Learned estimates of DFT results for materials that may not exist:

compound  space group  functional  remark  result
amorphous GeAsSe (atomic ratio Ge:As:Se = 14:22:64)  -  ML-r²SCAN+D3  a learned potential made the glass  formation energy -0.09 eV/atom
Y₆Zn₅Si  Cmmm  ML-DFT (r2SCAN)  -  plasma frequency 2.74 eV